Machine-learning estimates for possibly hypothetical materials

Within ML-r2SCAN+U and HSE06, RbK2PuO5 (space group #71) is found to have a high-frequency dielectric constant of 3.26. amorphous Al84Y9Ge7 oxide was studied in ML-r2SCAN+rVV10 (remark: a learned potential made the glass), where its tensile modulus equals 148 GPa. Within ML-r2SCAN and r2SCAN+rVV10, FeO(OH) (space group Cmc21) is found to have a high-frequency dielectric constant of 4.99. Within ML-r2SCAN, the (111) Na2IrSn surface (space group #123) is found to have a work function Φ of 3.07 eV. Within ML-r2SCAN, Mn2CoAl (space group #44) is found to have a bulk modulus B of 116 GPa. P4/nmm SmSF(001) on P63mc BeO(11-20) was studied in ML-r2SCAN+rVV10 with HSE06 band edges (remark: 4f levels left out), where its valence-band offset (film minus the substrate) equals 1.63 eV. Within ML-r2SCAN+rVV10 with HSE06 band edges, Pmn21 Cu2MgSiS4(010) on P-4m2 AlInAs2(001) [zincblende (100)] is found to have a valence-band offset (film minus the substrate) of -1.14 eV. NaIn3Te3 (space group #156) was studied in ML-HSE06, where its estimated E_gap equals 0.77 eV. Within an ML model of a dielectric-dependent hybrid + SOC, a LaGa0.75Sc0.25O3/PbSn0.5Ti0.5O3 heterostructure, pseudomorphic on SrTiO3(001) (remark: this method failed a lab check) is found to have a valence-band offset (first layer minus the second layer) of -1.00 eV. Within ML-HSE06, GdTa3O9 (space group P-1) is found to have an estimated E_gap of 4.72 eV. largely disordered Pt3La on amorphous ZrO2 with 2 O/nm² between them was studied in ML-r2SCAN (remark: a learned potential made the glass), where its ideal work of separation with unrelaxed surfaces equals 3.35 J/m^2. La2Sc3In9Ga6N20 (space group #8) was studied in ML-r2SCAN, where its effective hole mass equals 1.82 mₑ. Within ML-r2SCAN+rVV10, C6H13NO4 (space group #13) is found to have an effective hole mass of 7.2 mₑ. YBiSe3 (space group #182) was studied in ML-HSE06, where its estimated E_gap equals 1.79 eV. barium tetrathiophosphate (Ba3P2S8) (space group #164) was studied in ML-r2SCAN+rVV10, where its estimated E_gap equals 2.16 eV. Au2PdBe4Ga3 (space group #115) was studied in ML-HSE06, where its estimated E_gap equals 0.00 eV.